Estimates, from a fitted model

Columns: ML-estimated rigidity modulus [GPa]; ML-estimated enthalpy of formation ΔH_f [eV/atom]
TaIn = 63, -0.01
SrZnSi2P4 = 38.3, -0.61
VMo [Im-3m] = 75, -0.12
NGa2 [P6422] = 60, -0.27
H5I = 2.98, 0.14
KLi4SbO5 = 47.7, -2.1
Hf8Al11ON = 81, -0.73
SnHgSe3 = 13.6, -0.36